Task: estimate the ML-r2SCAN result for tetragonal IrSi2Zn4 in I4/mmm.
Answer: interband ε2 (2 eV) 17.1

Task: estimate the ML-r2SCAN result for orthorhombic MoBiO4 in Cmc21.
Answer: interband ε2 (2 eV) 1.60